Output of a DFT surrogate for known or invented materials (not first-principles results):

tetragonal Ca2BaIr4Ge3 (calcium barium iridium germanide) (P-4m2); ML-DFT (r2SCAN); sunlight absorbed by an opaque piece 47.7 %